Estimated by a model fitted to DFT

ScPt(111) (Pm-3m) on a niobium arsenide (101) (I41md) substrate by ML-estimated r2SCAN+rVV10 -> work of separation 2.62 J/m²
ZrPtGe(101) (Pnma) on a Pd3Te2(021) (Cmcm) substrate by ML-estimated r2SCAN+rVV10 -> work of separation 2.8 J/m²
magnesium(0001) (P63/mmc) on a strontium hydride (011) (Pnma) substrate by ML-estimated r2SCAN+rVV10 (remark: this method failed a lab check: work of separation) -> work of separation 0.68 J/m²
vanadium(100) (Im-3m) on a TlAgTe(001) (Pnma) substrate by ML-estimated r2SCAN+rVV10 (remark: this method failed a lab check: work of separation) -> work of separation 1.98 J/m²
tantalum diarsenide (20-1) (C2/m) on a copper dialuminide (211) (I4/mcm) substrate by ML-estimated r2SCAN+rVV10 -> work of separation 1.96 J/m²
Hf3Al3C5(0001) (P63/mmc) on a platinum(100) (Fm-3m) substrate by ML-estimated r2SCAN+rVV10 -> work of separation 5.17 J/m²
zinc pyrovanadate (110) (C2/m) on a samarium oxysulfide (0001) (P-3m1) substrate by ML-estimated r2SCAN+rVV10 -> work of separation 1.24 J/m²
titanium diboride (0001) (P6/mmm) on a lanthanum(100) (Fm-3m) substrate by ML-estimated r2SCAN+rVV10 -> work of separation 4.04 J/m²
PtSn2(110) (Fm-3m) on a Ti2GaC(0001) (P63/mmc) substrate by ML-estimated r2SCAN+rVV10 -> work of separation 3.49 J/m²
gallium phosphide (110) (F-43m) on a scandium nitride (100) (Fm-3m) substrate by ML-estimated r2SCAN+rVV10 -> work of separation 0.59 J/m²
HfMo2(111) (Fd-3m) on a TbMg(110) (Pm-3m) substrate by ML-estimated r2SCAN+rVV10 -> work of separation 3.06 J/m²
Cmcm Hf3AlN(001) on Immm LiC(011) by ML-estimated r2SCAN+rVV10 (remark: this method failed a lab check: work of separation) -> work of separation 1.73 J/m²
cadmium chloride (0001) (R-3m) on a RbTmO2(10-14) (R-3m) substrate by ML-estimated r2SCAN+rVV10 -> work of separation 0.35 J/m²
TmMg(110) (Pm-3m) on a carbon(110) (Fd-3m) substrate by ML-estimated r2SCAN+rVV10 (remark: this method failed a lab check: work of separation) -> work of separation 4.07 J/m²
RbErS2(0001) (R-3m) on a KPrTe2(0001) (R-3m) substrate by ML-estimated r2SCAN+rVV10 -> work of separation 0.8 J/m²
tungsten disilicide (101) (I4/mmm) on a LSO(20-1) (C2/c) substrate by ML-estimated r2SCAN+rVV10 (remark: this method failed a lab check: work of separation) -> work of separation 1.39 J/m²
R-3m Sb2Te3(0001) on R-3m RbSmSe2(0001) by ML-estimated r2SCAN+rVV10 -> work of separation 0.31 J/m²
Fd-3m LaNi2(110) on P63/mcm Ta5N6(10-10) by ML-estimated r2SCAN+rVV10 -> work of separation 3.28 J/m²
niobium arsenide (001) (I41md) on a Nb4N5(001) (I4/m) substrate by ML-estimated r2SCAN+rVV10 -> work of separation 3.53 J/m²
copper gallium diselenide (101) (I-42d) on a rubidium auride (110) (Pm-3m) substrate by ML-estimated r2SCAN+rVV10 -> work of separation 0.65 J/m²
Cu3Au(111) on BN(0001) (layered boron nitride structure) by ML-estimated r2SCAN+rVV10 (remark: this method failed its lab check) -> work of separation 0.47 J/m²
P4/nmm LaSF(101) on R3m ZrCl2(0001) by ML-estimated r2SCAN+rVV10 -> work of separation 0.2 J/m²
molybdenum dioxide (100) (P42/mnm) on a TbMg(110) (Pm-3m) substrate by ML-estimated r2SCAN+rVV10 -> work of separation 3.5 J/m²
cadmium sulfide (110) (F-43m) on a zirconia(100) (P42/nmc) substrate by ML-estimated r2SCAN+rVV10 -> work of separation 0.63 J/m²